# Machine-learning estimates for known or invented materials (not first-principles results)

tetragonal BaPbIr2O5 in P4/nmm by ML-r2SCAN+U → maximum local magnetic moment 0.41 μB